Output of a DFT surrogate for real and hypothetical materials.

compound; space group; theory; remark; result
AgCoSe2; R-3m; ML-DFT (r2SCAN); -; me* 0.38 m0
Se-Sb-Ga glass (10 at.% Sb and 9 at.% Ga, balance Se); -; ML-r2SCAN+D3; a learned potential made the glass; formation energy per atom (ΔEf) -0.10 eV atom⁻¹
As1 O5 P1; No. 15; ML-r2SCAN+rVV10; -; total (electronic + ionic) dielectric constant 8.2
Au1 Mn1 Pb3(221) surface; No. 136; ML-RPBE; -; RPBE-calculated nitrogen adsorption energy ΔE_N* 0.95 eV